Estimates from a network trained on simulations for real and hypothetical materials (not calculations).

Ba₂VO₄ (P2₁/c, no. 14) | ML-r2SCAN+U and HSE06 | total (electronic + ionic) dielectric constant 17.8
CsCdBr₃ (Pm3̄m, no. 221) | ML-r2SCAN and r2SCAN+rVV10 | total (electronic + ionic) dielectric constant 11.1
ordered Hg₀.₂₅Cd₀.₇₅S (Pmn2₁, no. 31) | ML-r2SCAN meta-GGA | total (electronic + ionic) dielectric constant 10.9
MgCdGa₃Si₂N₇ (Cc, no. 9) | ML-r2SCAN and HSE06 | total (electronic + ionic) dielectric constant 9.4
CuZn2AsS4 (Pmn21) | ML-r2SCAN meta-GGA | total (electronic + ionic) dielectric constant 11.3
ordered LiTa₀.₇₅Nb₀.₂₅O₃ (R3, no. 146) | ML-r2SCAN meta-GGA | total (electronic + ionic) dielectric constant 39.3
Y₃Sc(OH)₁₂ (Pm, no. 6) | ML-r2SCAN meta-GGA | total (electronic + ionic) dielectric constant 10.4
K3Fe2Co2F14 (C2/m) | ML-r2SCAN+U and HSE06 | total (electronic + ionic) dielectric constant 7.8
BaPr₂MnS₅ (I4/mcm, no. 140) | ML-r2SCAN and PBEsol+U | total (electronic + ionic) dielectric constant 21.3
Hf₃SiSn₄O₁₂ (R3m, no. 160) | ML-HSE06 hybrid DFT | total (electronic + ionic) dielectric constant 20.6
Ca₂Os₇Se₆O₁₂ (P1̄, no. 2) | ML-PBEsol+U | total (electronic + ionic) dielectric constant 23.3
SrCuF₅ (C2/c, no. 15) | ML-r2SCAN meta-GGA | total (electronic + ionic) dielectric constant 7.1